BL TaRhTe4 by ML-r²SCAN+rVV10 (remark: this method failed a lab check) -> separation energy per unit area 0.36 J m-2
BL Pt2SbSe2 by ML-r²SCAN+rVV10 (remark: this method failed a lab check) -> separation energy per unit area 0.57 J m-2
BL RuS2 by ML-r²SCAN+rVV10 (remark: this method failed a lab check) -> separation energy per unit area 0.45 J m-2
BL Zr2PtS6 by ML-r²SCAN+rVV10 (remark: this method failed a lab check) -> separation energy per unit area 0.29 J m-2
bilayer NaOH by ML-r²SCAN+rVV10 (remark: this method failed a lab check) -> separation energy per unit area 0.38 J m-2
BL InGeO by ML-r²SCAN+rVV10 (remark: this method failed a lab check) -> separation energy per unit area 0.33 J m-2
BL Nb2AgTe4 by ML-r²SCAN+rVV10 (remark: this method failed a lab check) -> separation energy per unit area 0.45 J m-2
BL MoZnTeO6 by ML-r²SCAN+rVV10 (remark: this method failed a lab check) -> separation energy per unit area 0.54 J m-2